1. Pd on H-terminated diamond(001): ML-r²SCAN interface energy 1.70 J m-2
2. Zr$_{3}$Ga$_{2}$ in contact with Si(111): ML-r²SCAN interface energy -0.02 J m-2
3. TiSi$_{2}$ in contact with c-BN(001): ML-r²SCAN interface energy 3.05 J m-2
4. BeAu in contact with AlSb(110): ML-r²SCAN interface energy 0.65 J m-2
5. ZrPd3 on InAs(001): ML-r²SCAN interface energy 0.97 J m-2
6. HfAl3 on Si(001), with segregated P: ML-r²SCAN interface energy 1.00 J m-2
7. Zr$_{5}$Si$_{3}$ in contact with CdSe(000-1): ML-r²SCAN interface energy -0.44 J m-2
8. ZrNi on AlSb(110): ML-r²SCAN interface energy 0.26 J m-2